Estimates, from a fitted model

Table. ML-estimated optical dielectric constant.
PbZr₀.₂₁Ti₀.₇₉O₃ 5.8
S₁₃Zn 4.88
LiBr₀.₉₈H₀.₀₂ 3.15
Ba₀.₉Sr₀.₁I₂ 3.87
Ni₂La₄Ca₃O₁₁ 4.31
Tl₆Br₇ 5.2
Ti₀.₉₉W₀.₀₁O₂ 6.3
TbSc₀.₉In₀.₁O₃ 4.21
Ga₄GeS₈ 5.5
Fe₀.₆₅Cu₀.₃₅Cr₂S₄ (Fd3̄m) 11.8
Sc9Sb3Te2Se14 10.6
HGaI2 4.72
PtCs₃F₇ 2.29
TiHoO₃ 4.32
Ge₅Br₄ 7.2
LuKS₂O₆ 2.74